Fm-3m Al(111) on I-42d AgAlSe2(101) by ML-r²SCAN+rVV10 (remark: this method failed a lab check) -> work of separation 0.84 J m⁻²
Sn (100)/PbS (110) junction by ML-r²SCAN+rVV10 (remark: this method failed a lab check) -> work of separation 0.59 J m⁻²
P63/mmc CuS(0001) on P6/mmm YGa2(11-20) by ML-r²SCAN+rVV10 (remark: this method failed a lab check) -> work of separation 2.16 J m⁻²
Hf (0001)/KLuS₂ (101̄1) junction by ML-r²SCAN+rVV10 (remark: this method failed a lab check) -> work of separation 1.12 J m⁻²
C2/c GdNbO4(010) on I-42d CuInSe2(101) by ML-r²SCAN+rVV10 (remark: this method failed a lab check) -> work of separation 0.45 J m⁻²
BaAu₂P₄ (001)/ZrMo₂ (111) junction by ML-r²SCAN+rVV10 (remark: this method failed a lab check) -> work of separation 3.98 J m⁻²
Imma Zn2SnO4(010) [spinel (110)] on Fm-3m BaS(100) by ML-r²SCAN+rVV10 (remark: this method failed a lab check) -> work of separation 1.30 J m⁻²
Ta₂Si (101)/CuFeO₂ (011̄2) junction by ML-r²SCAN+rVV10 (remark: this method failed a lab check) -> work of separation 2.73 J m⁻²
Sc₂Se₃ (001)/NiAl (110) junction by ML-r²SCAN+rVV10 (remark: this method failed a lab check) -> work of separation 1.12 J m⁻²
monoclinic HfZrO₄ (001) [ferroelectric hafnia (100)]/rhombohedral Al₂O₃ (011̄2) junction by ML-r²SCAN+rVV10 (remark: this method failed a lab check) -> work of separation 3.05 J m⁻²
BaTe₃ (100)/AgCoO₂ (101̄0) junction by ML-r²SCAN+rVV10 (remark: this method failed a lab check) -> work of separation 0.72 J m⁻²
ScAl₃N₄ (010) [wurtzite (11-20)]/ZnTe (111)B junction by ML-r²SCAN+rVV10 (remark: this method failed a lab check) -> work of separation 1.08 J m⁻²
SrCl₂ (111)/CaCd₂P₂ (0001) junction by ML-r²SCAN+rVV10 (remark: this method failed a lab check) -> work of separation 0.34 J m⁻²
Pm-3m NdHg(110) on Pm-3m Ca3PN(110) by ML-r²SCAN+rVV10 (remark: this method failed a lab check) -> work of separation 1.20 J m⁻²
TiAl (110)/monoclinic Ga₂O₃ (100) junction by ML-r²SCAN+rVV10 (remark: this method failed a lab check) -> work of separation 1.60 J m⁻²
LaAsTe (101)/Ca₃SnO (110) junction by ML-r²SCAN+rVV10 (remark: this method failed a lab check) -> work of separation 1.01 J m⁻²